Predictions of a model fitted to DFT (not calculations):

| crystal | symmetry | method | remark | result |
|---|---|---|---|---|
| ZrSnS<sub>3</sub> | R-3, rhombohedral | ML-r²SCAN and r²SCAN+rVV10 | - | low-frequency dielectric constant 51.2 |
| crystalline V<sub>3</sub>Al/amorphous ZrO<sub>2</sub> | - | ML-r2SCAN meta-GGA | a learned potential made the glass | W<sub>sep</sub> (unrelaxed) 3.59 J/m2 |